Calculated results with some random noise added

approximate HSE gives Ca on Zr's site next to interstitial F in monoclinic ZrO2 (space group P21/c) (remark: Ca_Zr–F_i can rearrange into a lower defect; F_i can rearrange into a lower defect) a binding energy for Ca_Zr^2- + F_i^- → (Ca_Zr–F_i)^3- (> 0 is attractive) of 0.22 eV.
approximate HSE predicts that interstitial C paired with N at a substitutional site (C_i–N_Si) in diamond cubic elemental silicon (space group Fd-3m, No. 227) has a binding energy for N_Si^0 + C_i^0 → (N_Si–C_i)^0 (> 0 is attractive) of 3.34 eV.
approximate HSE predicts that a Si monovacancy paired with a C-on-Si antisite defect (VSi–CSi) in 4H-carborundum (space group P63mc, No. 186) (remark: C_Si–v_Si can rearrange into a lower defect; v_Si can rearrange into a lower defect) has a binding energy for C_Si^0 + V_Si^3- → (C_Si–V_Si)^3- (> 0 is attractive) of 0.16 eV.
approximate HSE gives an O interstitial paired with interstitial H (O_i–H_i) in monoclinic hafnium(IV) oxide a binding energy for Fermi level in the middle of the gap (> 0 is attractive) of 0.96 eV.
approximate HSE predicts that Ca on Al's site next to F on O's site in alpha-Al2O3 (space group R-3c) has a binding energy for neutral pair from neutral constituents (> 0 is attractive) of 7.96 eV.
approximate HSE gives Sn replacing Zn paired with N replacing O (SnZn–NO) in wurtzite zinc monoxide a binding energy for N_O^- + Sn_Zn^2+ → (N_O–Sn_Zn)^+ (> 0 is attractive) of 2.12 eV.
approximate HSE gives C replacing Ga paired with As replacing N (CGa–AsN) in wurtzite gallium mononitride (space group P63mc, No. 186) (remark: As_N–C_Ga(+1) can rearrange into a lower defect; As_N–C_Ga can rearrange into a lower defect) a binding energy for neutral pair from neutral constituents (> 0 is attractive) of 1.94 eV.
approximate HSE predicts that interstitial H paired with a N monovacancy (H_i–V_N) in wurtzite aluminium nitride has a binding energy for Fermi level at the conduction band minimum (> 0 is attractive) of 0.24 eV.